Estimated by a model fitted to DFT

Os(10-11) [P63/mmc] with a Tm(10-11) [P63/mmc] overlayer by surrogate r²SCAN+rVV10 → work of separation 4.6 J/m^2
Fm-3m Ag(110) on F-43m TiNiSn(110) by surrogate r²SCAN+rVV10 (remark: this method failed a lab check: work of separation) → work of separation 2.6 J/m^2
SrTiO3(110) [Pm-3m] with a Mg2Sn(110) [Fm-3m] overlayer by surrogate r²SCAN+rVV10 → work of separation 1.5 J/m^2
BaZrO3(110) [Pm-3m] with a Re(10-10) [P63/mmc] overlayer by surrogate r²SCAN+rVV10 (remark: this method failed a lab check: work of separation) → work of separation 1.7 J/m^2
I4/mmm ZrH2(101) on P4/mmm CuAu(101) by surrogate r²SCAN+rVV10 → work of separation 2.4 J/m^2
I4/mcm Hf2Ge(211) on Pm-3m NbRh3(100) by surrogate r²SCAN+rVV10 → work of separation 4.8 J/m^2
MnPt(101) [P4/mmm] with a NdCd(111) [Pm-3m] overlayer by surrogate r²SCAN+rVV10 → work of separation 2.9 J/m^2
RuO2(101) [P42/mnm] with a HfN(100) [Fm-3m] overlayer by surrogate r²SCAN+rVV10 → work of separation 3.6 J/m^2
Ag(100) [Fm-3m] with an IrO2(110) [P42/mnm] overlayer by surrogate r²SCAN+rVV10 → work of separation 1.8 J/m^2
Fm-3m Cu(111) on P63/mmc NiSb(10-10) by surrogate r²SCAN+rVV10 → work of separation 1.8 J/m^2
YSi2(10-10) [P6/mmm] with a NbGa3(112) [I4/mmm] overlayer by surrogate r²SCAN+rVV10 → work of separation 1.9 J/m^2
BaPd(111) [Cmcm] with a Ru2Si(001) [Pnma] overlayer by surrogate r²SCAN+rVV10 → work of separation 2.2 J/m^2